Machine-learning estimates, not calculations

| Formula | Symmetry | Case | Theory | Result |
|---|---|---|---|---|
| cubic yttrium sesquioxide | Ia-3 | pair made of La replacing Y and Mg replacing Y (La_Y–Mg_Y) | estimated hybrid DFT (HSE06) | pair binding energy for EF at the CBM (energy released on pairing) 0.1 eV |
| wurtzite GaN | P63mc | vacancy of Ga next to interstitial Be | ML-hybrid DFT (HSE06) | pair binding energy for (Va_Ga–Be_i)^•• formed from Va_Ga^× + Be_i^•• (energy released on pairing) 2.1 eV |
| HfSiO4 | I41/amd | F on O's site next to Mo on Si's site | estimated hybrid DFT (HSE06) | pair binding energy for neutral pair from neutral constituents (energy released on pairing) 1.7 eV |
| m-zirconium(IV) oxide | - | pair made of Na replacing Zr and Ti replacing Zr (Na_Zr–Ti_Zr) | ML-predicted hybrid DFT (HSE06) | pair binding energy for (Na_Zr–Ti_Zr)′′′′ formed from Na_Zr′′′ + Ti_Zr′ (energy released on pairing) -0.41 eV |
| CuAu-I ordered InGaAs2 | P-4m2 | O on As's site next to interstitial C, an ordered alloy | ML-predicted hybrid DFT (HSE06) | pair binding energy for (O_As–C_i)^• formed from O_As^• + C_i^× (energy released on pairing) 1.14 eV |
| bixbyite In2O3 | Ia-3 | Y on In's site next to interstitial Mn | ML-estimated hybrid DFT (HSE06) | pair binding energy for (Y_In–Mn_i)^• formed from Y_In^× + Mn_i^• (energy released on pairing) 0.13 eV |
| wurtzite zinc monoxide | P63mc | pair made of As replacing O and Na replacing Zn (As_O–Na_Zn) | ML-hybrid DFT (HSE06) | pair binding energy for (As_O–Na_Zn)′′ formed from As_O′ + Na_Zn′ (energy released on pairing) -0.8 eV |
| α-Al2O3 | R-3c | Be on Al's site next to Se on O's site | ML-hybrid DFT (HSE06) | pair binding energy for (Be_Al–Se_O)^••••• formed from Be_Al^•• + Se_O^••• (energy released on pairing) 2.02 eV |
| zinc-blende ZnSe | - | pair made of Al replacing Zn and a Cu interstitial defect (Al_Zn–Cu_i) | ML-predicted hybrid DFT (HSE06) | pair binding energy for EF at midgap (energy released on pairing) -0.31 eV |
| c-boron nitride | - | pair made of Ga replacing B and Ga replacing N (Ga_B–Ga_N) | ML-predicted hybrid DFT (HSE06) | pair binding energy for (Ga_B–Ga_N)^•••• formed from Ga_B^× + Ga_N^•••• (energy released on pairing) 1.16 eV |
| diamond cubic elemental silicon | Fd-3m | pair made of the vacancy and a Ni interstitial defect (Va_Si–Ni_i) | estimated hybrid DFT (HSE06) | pair binding energy for (Va_Si–Ni_i)′′ formed from Va_Si′′ + Ni_i^× (energy released on pairing) 1.5 eV |
| α-quartz silicon(IV) oxide | - | pair made of Y replacing Si and a Li interstitial defect (Y_Si–Li_i) | ML-estimated hybrid DFT (HSE06) | pair binding energy for (Y_Si–Li_i)′′ formed from Y_Si′ + Li_i′ (energy released on pairing) 0.16 eV |
| β-trisilicon tetranitride | - | pair made of K replacing Si and an O interstitial defect (K_Si–O_i) | estimated hybrid DFT (HSE06) | pair binding energy for (K_Si–O_i)^• formed from K_Si^• + O_i^× (energy released on pairing) 2.07 eV |
| C | Fd-3m | Mo on C's site next to N on C's site | surrogate hybrid DFT (HSE06) | pair binding energy for neutral pair from neutral constituents (energy released on pairing) 2.91 eV |
| zinc-blende InP | F-43m | O on P's site next to interstitial F | ML-estimated hybrid DFT (HSE06) | pair binding energy for EF at midgap (energy released on pairing) 1.23 eV |
| 4H-SiC | P63mc | Cl on C's site next to Pt on Si's site | estimated hybrid DFT (HSE06) | pair binding energy for EF at the VBM (energy released on pairing) 0.72 eV |